A fitted model's guesses for known or invented materials (not calculations)

crystal	space group	case	functional	remark	result
cubic ZnS(110) on an orthorhombic Na2S5(110) substrate	-	-	ML-r2SCAN+rVV10 with HSE06 band edges	-	ΔE_v (ZnS relative to Na2S5) -0.45 eV
rhombohedral TlSbTe2(0001) with a 1T-PtTe2(0001) overlayer	-	-	ML-r2SCAN+rVV10	this method failed a lab check	work of interfacial separation 0.34 J/m²
SrSn2As3Se5	P-1	(110) surface	ML-r2SCAN+D4	-	ionization energy 4.90 eV
In37As8P29	#2	-	ML-r2SCAN+rVV10	-	ΔH_f -0.33 eV per atom
monolayer WSi2N4 on Ti3C2Cl2	-	-	ML-r2SCAN+rVV10 with HSE06 band edges	this method failed a lab check	E_c − E_F at the interface 1.90 eV
ErH2/AlGaSb2(001) Schottky contact	-	-	ML-r2SCAN meta-GGA	-	interface energy E_int 0.25 J/m²
Y2CoSn2	C2/m	(20-1) surface	ML-r2SCAN meta-GGA	-	work function Φ 3.09 eV
Sr5Ca	Amm2	-	ML-r2SCAN meta-GGA	-	bulk modulus B 12.2 GPa
tetragonal AgGaS2(101) with a cubic BAs(110) overlayer	-	-	ML-r2SCAN+rVV10	this method failed a lab check	work of interfacial separation 0.86 J/m²
C16H18N2O	#6	carbon-on-hydrogen antisite, in the growth regime where the defect forms most readily	ML-r2SCAN with HSE06 band edges	further charges may be stable	formation energy for E_F in the middle of the band gap 1.70 eV
titanium niobium antimonide TiNb6Sb	#200	-	ML-GGA-PBEsol	-	bulk modulus B 174 GPa
Sm-Pd-Al compound SmPd2Al3	#191	(0001) surface	ML-r2SCAN meta-GGA	-	work function Φ 4.23 eV
Fe(BrO3)3	#173	-	ML-r2SCAN meta-GGA	-	hole eff. mass 14.3 m_0
Cs3B3PHO8	#2	-	ML-HSE06 hybrid DFT	-	predicted band gap 6.28 eV
hexagonal BN(0001) with an orthorhombic NiSi(111) overlayer	-	-	ML-r2SCAN+rVV10	this method failed a lab check	work of interfacial separation 0.45 J/m²
LaAl0.75Lu0.25O3/Sr0.5Pb0.5ZrO3 on Y0.5Bi0.5ScO3(001)	-	-	an ML model of a dielectric-dependent hybrid with spin–orbit coupling	this method failed a lab check	ΔE_c (Sr0.5Pb0.5ZrO3 relative to LaAl0.75Lu0.25O3) -1.18 eV
yttrium gallium oxide YGaO3	#62	yttrium self-interstitial	ML-HSE06 hybrid DFT	further charges may be stable	(+/0) level relative to the valence band maximum 5.43 eV
nickel cobalt tin sulfide NiCoSnS4	#4	-	ML-HSE06 hybrid DFT	-	predicted band gap 1.29 eV
Nb-Pd-In compound NbPdIn	#63	(1 1 0) surface	ML-RPBE	-	RPBE E_ad(HCOO) -1.77 eV
rhombohedral KDyS2(0001) with a cubic AgBr(100) overlayer	-	-	ML-r2SCAN+rVV10	this method failed a lab check	work of interfacial separation 0.33 J/m²
melt-quenched amorphous Si–Al–Sn–Zn–O (14.7 at.% Si, 10.6 at.% Al, 6.6 at.% Sn, 4.8 at.% Zn and 63.3 at.% O)	-	-	ML-r2SCAN+rVV10	a learned potential made the glass	mass density 3.66 g/cm3
Rb2Sb4Te17Pb10	#15	-	ML-HSE06 hybrid DFT	-	predicted band gap 1.10 eV
calcium scandium hafnium nitride CaScHf3N5	#186	-	ML-r2SCAN meta-GGA	-	predicted band gap 0.00 eV
ZnCuBi	P63/mmc	(11-20) surface	ML-r2SCAN+rVV10	-	work function Φ 4.32 eV
FeAl7(BSb4O16)(SbO4)5	C2	-	ML-r2SCAN+U	-	predicted band gap 2.66 eV
V-Cr-Hf compound VCr3Hf8	#123	-	ML-r2SCAN meta-GGA	-	ΔH_f 0.05 eV per atom
PdCoO2/InAlP2(110) Schottky contact	-	-	ML-r2SCAN meta-GGA	-	interface energy E_int -3.00 J/m²
InAsO4 (indium arsenate)	#15	oxygen self-interstitial	ML-r2SCAN with HSE06 band edges	further charges may be stable	(0/-) level relative to the valence band maximum 2.77 eV
GaAs1−xSbx (x = 0.125)/Ge heterojunction on In0.875Al0.125P(001)	-	-	ML-HSE06 with spin–orbit coupling	this method failed a lab check	ΔE_c (Ge relative to GaAs0.875Sb0.125) -0.03 eV
actinium plutonium oxide Ac6PuO12	#148	Ac–Pu exchange defect, charge: 0	ML-r2SCAN meta-GGA	-	close anti-site pair energy 1.97 eV
Si0.65625Ge0.21875Sn0.125/Si0.8125Ge0.15625Sn0.03125 heterojunction on GaAs0.5P0.5(110)	-	-	ML-HSE06 with spin–orbit coupling	this method failed a lab check	ΔE_c (Si0.8125Ge0.15625Sn0.03125 relative to Si0.65625Ge0.21875Sn0.125) 0.08 eV
Ca4Ti2GeO10	#4	-	ML-r2SCAN meta-GGA	-	static dielectric constant ε_0 38.3